Surrogate-model predictions

ML-HSE gives interstitial F next to interstitial F in BN in F-43m a pair binding energy ((Fᵢ–Fᵢ)[+1] from Fᵢ[0] + Fᵢ[+1], energy released on pairing) of 2.36 eV.
surrogate HSE gives B on Hf's site next to In on Hf's site in monoclinic HfO2 in P21/c a pair binding energy ((B_Hf–In_Hf)[+1] from B_Hf[+1] + In_Hf[0], energy released on pairing) of 1.32 eV.